# ML estimates for real and hypothetical materials (not simulated directly)

[ML-r2SCAN] CaLa2Rh (R-3m): cohesive energy (E_coh) = 4.27 eV atom⁻¹
[ML-r2SCAN] TaMn2Al3Pd3Rh (Fm-3m): cohesive energy (E_coh) = 4.89 eV atom⁻¹
[ML-r2SCAN] Hf3Pd4Mn (P4/mmm): cohesive energy (E_coh) = 5.49 eV atom⁻¹
[ML-r2SCAN] Ca6Ta2O11 (P1): cohesive energy (E_coh) = 6.44 eV atom⁻¹
[ML-r2SCAN] Hf7Zn6 (I4/mmm): cohesive energy (E_coh) = 4.32 eV atom⁻¹
[ML-r2SCAN+rVV10] Ba6Rh3O2 (I4/mmm): cohesive energy (E_coh) = 4.40 eV atom⁻¹
[ML-r2SCAN+rVV10] ReC2H (P3m1): cohesive energy (E_coh) = 6.38 eV atom⁻¹
[ML-r2SCAN] sodium orthophosphate (Na3PO4) (Cm): cohesive energy (E_coh) = 4.59 eV atom⁻¹
[ML-r2SCAN] MnFeAg6Ge4 (C2/c): cohesive energy (E_coh) = 3.27 eV atom⁻¹
[ML-r2SCAN] FeRe2C (P21/m): cohesive energy (E_coh) = 6.79 eV atom⁻¹
[ML-r2SCAN+rVV10] Nd4P2SeS (P2/m): cohesive energy (E_coh) = 5.87 eV atom⁻¹
[ML-r2SCAN+rVV10] C9H4P2O4Ba (P21/c): cohesive energy (E_coh) = 5.73 eV atom⁻¹
[ML-r2SCAN] SrRhAl4Ge2 (I4/m): cohesive energy (E_coh) = 4.22 eV atom⁻¹
[ML-r2SCAN] Ba4Y2Se (Pbam): cohesive energy (E_coh) = 3.20 eV atom⁻¹
[ML-r2SCAN+rVV10] Rb2GeTeS2 (C2/m): cohesive energy (E_coh) = 3.38 eV atom⁻¹
[ML-r2SCAN] Sc4Fe7Co12P7W12 (C2): cohesive energy (E_coh) = 5.71 eV atom⁻¹
[ML-r2SCAN] La5Rh6Ga (Immm): cohesive energy (E_coh) = 5.30 eV atom⁻¹
[ML-r2SCAN] Pt2Bi3Sb (R-3): cohesive energy (E_coh) = 3.77 eV atom⁻¹
[ML-r2SCAN] HfNi12Zn3 (Im-3m): cohesive energy (E_coh) = 4.37 eV atom⁻¹
[ML-r2SCAN] Ge2RhAl3 (Cmmm): cohesive energy (E_coh) = 4.29 eV atom⁻¹
[ML-r2SCAN+rVV10] Sn2CO2 (P-3m1): cohesive energy (E_coh) = 5.00 eV atom⁻¹
[ML-r2SCAN] ZrAuPt3 (P21/m): cohesive energy (E_coh) = 5.98 eV atom⁻¹
[ML-r2SCAN+rVV10] KHg2AlTe4 (I-42m): cohesive energy (E_coh) = 2.51 eV atom⁻¹
[ML-r2SCAN] Fr6Cs3W3Br5O6F10 (Cm): cohesive energy (E_coh) = 4.52 eV atom⁻¹
[ML-r2SCAN+rVV10] ordered Mg0.25Hg0.75As4 (P-1): cohesive energy (E_coh) = 2.64 eV atom⁻¹
[ML-r2SCAN] Sr2MgIn2As4 (C2/m): cohesive energy (E_coh) = 3.24 eV atom⁻¹
[ML-r2SCAN] V3Mn2Co (P-3m1): cohesive energy (E_coh) = 4.30 eV atom⁻¹
[ML-r2SCAN] Nd23NaHf4O32 (P2/m): cohesive energy (E_coh) = 6.76 eV atom⁻¹
[ML-r2SCAN+rVV10] Sc6CuTe5 (C2/m): cohesive energy (E_coh) = 4.64 eV atom⁻¹
[ML-r2SCAN] MgCu5 (Cmmm): cohesive energy (E_coh) = 3.55 eV atom⁻¹
[ML-r2SCAN] Ti4V2Al3C3 (C2/c): cohesive energy (E_coh) = 5.90 eV atom⁻¹
[ML-r2SCAN] Sr2Si2BiB2NO9 (P21/c): cohesive energy (E_coh) = 6.06 eV atom⁻¹